Estimates, from a fitted model

For each compound: ML-estimated elastic constant C12 [gigapascals]; ML-estimated Debye temperature [kelvin]; ML-estimated formation energy [eV/atom]; ML-estimated volume per atom [Å³ per atom]
MgI 16.9 183 -1.0 30
Zr(SeO4)2 60 379 -1.6 13.4
Rb2Si4O9 51 540 -3.0 13.2
Fe0.55Ni0.45 128 400 -0.04 11.5
SnNiO3 147 507 -1.7 10.9
SnNa2Br6 11.0 137 -1.3 32
SrNi(GeO3)2 77 442 -2.2 12.5
Pd2Tb2O7 132 456 -2.1 11.8
Be0.6H1.4 1.79 696 -0.07 8.2
Al0.8Co6.32W0.8096Nb0.0704 168 452 -0.09 11.6
SeV2 78 389 -0.57 15.2
Ti3Ge 84 375 -0.48 16.3
Ta0.885B1.2C0.8 166 623 -0.58 9.3
CuLa1.83O4Sr0.17 87 419 -2.9 13.6
Cu2.85Zn0.15WO6 90 372 -1.4 11.9
CrRb2 4.13 95.9 0.22 52
Sn3Sr [Pm-3m, No. 221] 31.0 194 -0.49 28
SnAsRh2 122 277 -0.50 16.2
Ti0.9Zr0.1 [P6/mmm, No. 191] 85 383 -0.06 18.0
Ag6AlSbS6 32.9 152 -0.37 21
SrH2O2 29.1 337 -2.0 12.0
O8Te2Zr 81 489 -1.8 12.3
C0.2Hf0.8N0.8 [Fm-3m, No. 225] 122 483 -1.7 11.6
HoGa2Rh2C 117 309 -0.67 15.0
Ga2Sr3Ge4O14 69 441 -2.5 13.1
LiNbMo 79 318 0.04 16.6
Cs0.06K0.94RbCl2 7.4 190 -2.2 34
Fe4BaN2O12 84 394 -1.5 12.1
Ba0.51V0.49 9.9 140 0.20 35
Nb0.51Mo0.49 [Im-3m, No. 229] 144 365 -0.14 16.6
Pt0.55Rh0.45 [Fm-3m, No. 225] 216 347 0.00 14.5
Cr3.27Pt0.73 93 427 -0.06 12.9